HgCdTe2 (P3m1), Li on the Cd site (Li_Cd), at the allowed chemical potentials that minimize its formation energy / ML-r2SCAN+rVV10 with HSE06 band edges (remark: further charges may be stable) / defect formation energy with E_F halfway between the VBM and CBM: 0.3 eV